Predictions of a model fitted to DFT for known or invented materials (not calculations).

Task: estimate the ML-r2SCAN+rVV10 result for Pt(111) deposited on Pd2Si(10−11) (Fe2P type) (remark: this method failed a lab check).
Answer: work of separation 3.33 J/m²

Task: estimate the ML-r2SCAN+rVV10 result for Rh(111) deposited on V-terminated V3Si(001) (A15 type) (remark: this method failed a lab check).
Answer: work of separation 5.31 J/m²

Q: What does ML-r2SCAN+rVV10 give for Bi(0001) on WO2(111) (tugarinovite structure) (remark: this method failed a lab check)?
A: The work of separation is 0.63 J/m².

Q: What does ML-r2SCAN+rVV10 give for Ni(001) deposited on BiOCl(001) (matlockite type) (remark: this method failed a lab check)?
A: The work of separation is 0.69 J/m².

Task: estimate the ML-r2SCAN+rVV10 result for Rh(111) on TaN(001) (rock salt structure) (remark: this method failed a lab check).
Answer: work of separation 4.30 J/m²

Q: What does ML-r2SCAN+rVV10 give for Al(001) deposited on Al-terminated AlB2(10−14) (aluminium diboride type) (remark: this method failed a lab check)?
A: The work of separation is 2.03 J/m².

Q: What does ML-r2SCAN+rVV10 give for Au(001) deposited on TiSi2(010) (C54 structure) (remark: this method failed a lab check)?
A: The work of separation is 2.77 J/m².

Task: estimate the ML-r2SCAN+rVV10 result for Al3Sc(111) on MgGa2O4(001) (spinel structure) (remark: this method failed a lab check).
Answer: work of separation 0.97 J/m²

Q: What does ML-r2SCAN+rVV10 give for Al(001) deposited on LiCl(110) (rock salt type) (remark: this method failed a lab check)?
A: The work of separation is 0.31 J/m².

Task: estimate the ML-r2SCAN+rVV10 result for Mo(110) deposited on GaN(10−10) (wurtzite type) (remark: this method failed a lab check).
Answer: work of separation 2.97 J/m²

Q: What does ML-r2SCAN+rVV10 give for Ti(0001) deposited on LaB6(111) (calcium hexaboride type) (remark: this method failed a lab check)?
A: The work of separation is 3.61 J/m².

Q: What does ML-r2SCAN+rVV10 give for CuZn(110) deposited on YPO4(100) (zircon type) (remark: this method failed a lab check)?
A: The work of separation is 0.65 J/m².

Q: What does ML-r2SCAN+rVV10 give for CuZn(110) on SiO2(110) (rutile structure) (remark: this method failed a lab check)?
A: The work of separation is 0.77 J/m².

Task: estimate the ML-r2SCAN+rVV10 result for Ru(0001) deposited on Mo-terminated Mo2B(001) (CuAl2 type) (remark: this method failed a lab check).
Answer: work of separation 5.77 J/m²

Task: estimate the ML-r2SCAN+rVV10 result for CuAu(101) on LiYF4(101) (scheelite structure) (remark: this method failed a lab check).
Answer: work of separation 0.42 J/m²

Q: What does ML-r2SCAN+rVV10 give for Ga(010) on BaF2(110) (fluorite structure) (remark: this method failed a lab check)?
A: The work of separation is 0.34 J/m².

Task: estimate the ML-r2SCAN+rVV10 result for Fe(110) deposited on BaO(001) (rock salt type) (remark: this method failed a lab check).
Answer: work of separation 1.09 J/m²

Q: What does ML-r2SCAN+rVV10 give for RuAl(110) deposited on Ta-terminated Ta2B(001) (CuAl2 type) (remark: this method failed a lab check)?
A: The work of separation is 5.12 J/m².

Task: estimate the ML-r2SCAN+rVV10 result for Pd(111) deposited on V-terminated VB2(0001) (aluminium diboride type) (remark: this method failed a lab check).
Answer: work of separation 5.44 J/m²

Q: What does ML-r2SCAN+rVV10 give for NiAl(110) deposited on RuO2(100) (rutile type) (remark: this method failed a lab check)?
A: The work of separation is 2.95 J/m².

Task: estimate the ML-r2SCAN+rVV10 result for Sb(0001) deposited on MoC(10−10) (tungsten carbide type) (remark: this method failed a lab check).
Answer: work of separation 1.12 J/m²

Q: What does ML-r2SCAN+rVV10 give for Ag(111) deposited on V2C(110) (ζ-Fe2N type) (remark: this method failed a lab check)?
A: The work of separation is 2.54 J/m².

Task: estimate the ML-r2SCAN+rVV10 result for Ru(0001) deposited on AlF3(11−20) (rhombohedral trifluoride type) (remark: this method failed a lab check).
Answer: work of separation 0.40 J/m²

Q: What does ML-r2SCAN+rVV10 give for Pd(001) deposited on Ca-terminated CaSnO3(010) (orthorhombic perovskite type) (remark: this method failed a lab check)?
A: The work of separation is 1.22 J/m².